Estimates, from a fitted model

Columns: ML-estimated fundamental band gap [eV]; ML-estimated relative permittivity
Sr₀.₁₅Ba₀.₈₅CN₂: 3.85 11.2
Al0.07Ga0.93As: 1.50 12.8
GaP0.26Sb0.74: 0.95 15.0
P₂Ge: 1.47 15.3
Tl₂SnNb₂Se₆: 0.61 52
AuNa₃Se₂: 2.35 8.5
Zr₃Sr₃Si₅O₁₉: 6.09 10.9
RbCsTiOsO5: 1.37 12.6